Rough figures, taken from calculations and perturbed at random

Crystal, Case, Functional, Remark, Association energy for Sn_Hf^{0} + Va_Hf^{0} ⇌ (Sn_Hf–Va_Hf)^{0} (positive if bound) [eV]
baddeleyite-type hafnium(IV) oxide, tin-vacancy pair (Sn_Hf–Va_Hf), approximate DFT-HSE06, the host may rearrange around Sn_Hf–v_Hf(0); Sn_Hf–v_Hf can rearrange into a lower defect; the host may rearrange around v_Hf(0), -0.39